Estimates, from a fitted model

For each compound: ML-estimated volume per atom V₀ [Å^3]; ML-estimated hardness [GPa]; ML-estimated shear modulus [GPa]; ML-estimated heat of formation [eV/atom]; ML-estimated total thermal conductivity [W/(m K)]
K2MnN4S4 | 21.2, 1.2, 8.5, -0.22, 1.92
Co4Gd2SnIn7 | 19.83, 4.5, 48.3, -0.31, 8.1
Al2Cd | 19.07, 1.9, 24.5, 0.05, 101
TmPt2O4 | 12.12, 9, 68, -1.82, 12.0
Ba3SrN2F2 | 22.1, 3.4, 23.7, -2.00, 0.81
EuAs2NCl14 | 28.4, 0.9, 5.1, -0.86, 0.90
Li5Ca9B7Cl2O21 | 12.19, 4.7, 37.9, -3.00, 2.32
KLiH5CSO4 | 11.21, 0.8, 11.3, -1.26, 1.12
NdVGa3 | 18.39, 4.5, 59, -0.51, 6.0
KGdS2H2O9 | 12.39, 2.5, 22.1, -2.10, 1.87
Li6SnBeF12 | 10.38, 2.3, 25.9, -3.13, 1.87
Co6As4H2O17 | 11.86, 4.7, 35.4, -1.43, 3.06
NiC6N3BrO2 (Pca21) | 18.67, 2.8, 7.2, 0.02, 3.60
Sm3GePO9 | 12.74, 7.9, 60, -3.27, 1.77
PrFeVO | 15.67, 6.8, 50.1, -1.44, 4.51
LiGa(CrO4)2 | 12.49, 5.6, 30.7, -1.87, 3.20
Sr2Y2Si4CO16 | 13.01, 6.8, 48.8, -3.26, 1.72
SrNa2Mg(VO4)2 | 13.02, 5.1, 42.4, -2.71, 2.56
Nb3S12I | 24.4, 2.1, 12.3, -0.68, 1.79
Cs2Hg2SF6 | 21.7, 1.2, 10.5, -2.03, 0.56
K2Sr3C8N8O8 | 12.77, 3.2, 19.3, -1.24, 2.28
KPbSrO3F | 17.27, 2.9, 30.0, -2.18, 1.64
Ba2V4Te2H2O17 | 13.93, 3.9, 23.2, -2.19, 1.18
FeN2O6 | 12.73, 1.8, 12.0, -0.62, 2.90
Tb2Cu2O5 | 13.20, 7.0, 51, -2.52, 3.21
Mg4Ni7As6 | 14.60, 4.5, 40.7, -0.46, 13.9
Cs2Zn5NiH4O3N | 15.89, 3.2, 19.3, -0.86, 1.13
KWCrO6 | 15.33, 3.8, 20.7, -2.10, 1.92
Sr3Nb2ZnO9 | 12.86, 9, 62, -3.04, 2.09
RuNiGaO4 | 10.40, 11, 62, -1.53, 4.93
OC5N2H8Br2 | 11.64, 1.2, 5.3, -0.19, 1.75
Eu6CoH10Se4Cl4 | 17.72, 2.0, 20.1, -1.36, 1.52